- CdHgSe4Zn2 in I-4, neutral Se vacancy, in the selenium-rich limit: ML-r2SCAN+rVV10 formation enthalpy 2.23 eV
- NiSi2Zr in Pbam, Ni–Si exchange defect, charge: 0: ML-r2SCAN formation energy of a close antisite pair 1.68 eV